Machine-learning estimates, not calculations

1. diamond-cubic Ge (Fd-3m), Ga on the Ge sublattice in the first coordination shell of the Mg-on-Ge substitution: ML-estimated HSE06 (remark: shallow levels aren't counted) 0/-1 level below the conduction band minimum 0.74 eV
2. β-Ga2O3, nearest-neighbor pair of substitutional gallium on the oxygen sublattice and carbon on the oxygen site: ML-HSE06 (remark: shallow levels aren't counted) depth of the +1/0 level below the CBM 0.88 eV
3. zinc-blende GaAs, substitutional Zr on the Ga site adjacent to the V_As defect: ML-HSE06 (remark: shallow levels aren't counted) ε(0/-1) measured down from the conduction band edge 0.27 eV
4. α-GaN, Ba in place of one Ga atom next to a N vacancy: ML-predicted HSE06 (remark: shallow levels aren't counted) E_C − ε(+2/+1) 2.08 eV
5. monoclinic ZrO2, P occupying one O site paired with interstitial O at nearest-neighbour distance: ML-HSE06 (remark: shallow levels aren't counted) transition level below conduction band (+3/+1) 2.35 eV
6. Hf0.5Zr0.5O2 in hafnia's polar orthorhombic form, with Hf and Zr in alternate (001) planes, complex of B substituting for Hf and N substituting for O at nearest-neighbour separation: ML-estimated HSE06 (remark: shallow levels aren't counted) E_C − ε(+4/+3) 4.12 eV
7. rock-salt MgO, C_O substitutional defect with interstitial Li as its nearest neighbour: ML-estimated HSE06 (remark: shallow levels aren't counted) 0/-1 transition level relative to the CBM (downward) 2.76 eV
8. α-quartz SiO2 (P3221), Ba_Si-F_i pair: ML-HSE06 (remark: shallow levels aren't counted) 0/-1 level below the conduction band minimum 5.38 eV
9. zinc-blende SiGe (F-43m), nearest-neighbour configuration of the C_Si substitutional defect and the C-on-Ge substitution, an ordered alloy: ML-estimated HSE06 (remark: shallow levels aren't counted) -1/-2 transition level relative to the CBM (downward) 0.12 eV
10. β-Si3N4, nearest-neighbor pair of an extra, interstitial hydrogen atom and sulfur on the nitrogen site: ML-predicted HSE06 (remark: shallow levels aren't counted) 0/-2 transition level relative to the CBM (downward) 0.58 eV
11. zinc-blende ZnS (F-43m), empty S lattice site directly beside one Ni atom in an interstitial position: ML-estimated HSE06 (remark: shallow levels aren't counted) distance of the +2/+1 level below the conduction band 1.95 eV
12. c-In2O3, C on the O site beside Br substituting for O: ML-estimated HSE06 (remark: shallow levels aren't counted) depth of the +3/+1 level below the CBM 0.22 eV